Machine-learning estimates (not simulated directly):

Formula, Method, Remark, Formation energy [eV/atom]
amorphous Ge0.11Si0.2S0.69, ML-r²SCAN+D3, a learned potential made the glass, -0.47